Surrogate-model predictions

With ML-estimated r²SCAN+rVV10, we obtain for P63/mmc Ti(0001) on Fm-3m Rb2Te(110) (remark: this method failed a lab check: work of separation) a work of separation of 0.89 J/m².
With ML-estimated r²SCAN+rVV10, we obtain for body-centered cubic Li(110) covered by tetragonal Hf3Si2(110) a work of separation of 2.18 J/m².
With ML-estimated r²SCAN+rVV10, we obtain for orthorhombic Sr2Nb2O7(010) covered by cubic perovskite KTaO3(110) a work of separation of 0.97 J/m².
Calculations on hexagonal Ti(10-10) covered by orthorhombic PdGe(011) with ML-estimated r²SCAN+rVV10 yield a work of separation of 3.37 J/m².
With ML-estimated r²SCAN+rVV10, we obtain for cubic FeS2(100) covered by cubic MgS(100) a work of separation of 1.08 J/m².
With ML-estimated r²SCAN+rVV10, we obtain for D8m W5Si3(110) covered by orthorhombic SrSn(010) a work of separation of 1.4 J/m².
Calculations on Ca(111) on Sr-ended SrVO3(001) (cubic perovskite structure) with ML-estimated r²SCAN+rVV10 (remark: this method has passed no lab check, and failed one on pairs that react) yield a work of separation of 0.77 J/m².
With ML-estimated r²SCAN+rVV10, we obtain for cubic TaC(100) covered by orthorhombic WP2(010) a work of separation of 1.48 J/m².
Calculations on rhombohedral double perovskite Ba2BiSbO6(11-20) covered by cubic FeNi3(110) with ML-estimated r²SCAN+rVV10 (remark: this method failed a lab check: work of separation) yield a work of separation of 2.33 J/m².
With ML-estimated r²SCAN+rVV10, we obtain for face-centered cubic Al(111) covered by monoclinic CoGe(110) a work of separation of 3.2 J/m².
With ML-estimated r²SCAN+rVV10, we obtain for Au(111) on top of rutile-structured MgF2(110) (remark: this method failed a lab check: a work of adhesion's change between two substrates) a work of separation of 0.45 J/m².
Calculations on hexagonal K3P(0001) covered by cubic YPt3(100) with ML-estimated r²SCAN+rVV10 (remark: this method failed a lab check: work of separation) yield a work of separation of 1.05 J/m².
Calculations on monoclinic BiO2(100) covered by tetragonal Cr5B3(001) with ML-estimated r²SCAN+rVV10 (remark: this method failed a lab check: work of separation) yield a work of separation of 5.29 J/m².
With ML-estimated r²SCAN+rVV10, we obtain for pyroxene-type BiGaO3(100) covered by monoclinic Al2Ge2O7(11-1) a work of separation of 1.25 J/m².
With ML-estimated r²SCAN+rVV10, we obtain for I41md NbP(103) on Pnma TiSi(210) a work of separation of 2.36 J/m².
Calculations on hexagonal MoSe2(0001) covered by hexagonal NbN(10-10) with ML-estimated r²SCAN+rVV10 (remark: this method failed a lab check: work of separation) yield a work of separation of 0.44 J/m².
With ML-estimated r²SCAN+rVV10, we obtain for tetragonal TiAlN2(001) [rock salt (100)] covered by tetragonal FePt(001) a work of separation of 2.83 J/m².
Calculations on monoclinic BeP2(11-1) covered by orthorhombic WTe2(001) with ML-estimated r²SCAN+rVV10 (remark: this method failed a lab check: work of separation) yield a work of separation of 0.33 J/m².
With ML-estimated r²SCAN+rVV10, we obtain for rhombohedral RbDyO2(0001) covered by hexagonal Re(10-10) (remark: this method failed a lab check: work of separation) a work of separation of 0.48 J/m².
With ML-estimated r²SCAN+rVV10, we obtain for hexagonal Sc5Si3(10-10) covered by orthorhombic Ag3Sn(100) a work of separation of 2.39 J/m².
Calculations on La(111) on YTaO4(010) (M′-fergusonite structure) with ML-estimated r²SCAN+rVV10 (remark: this method failed a lab check: a work of adhesion's change between two substrates) yield a work of separation of 1.22 J/m².
Calculations on rhombohedral RbSmS2(0001) covered by orthorhombic SrCaGe(001) with ML-estimated r²SCAN+rVV10 yield a work of separation of 0.66 J/m².
Calculations on La(111) on top of TiSi-ended Mn5Si3-structured Ti5Si3(10−11) with ML-estimated r²SCAN+rVV10 (remark: this method has passed no lab check, and failed one on pairs that react) yield a work of separation of 2.61 J/m².
With ML-estimated r²SCAN+rVV10, we obtain for MAX-phase Ti2GaN(0001) covered by D0a Cu3Al(001) a work of separation of 4.27 J/m².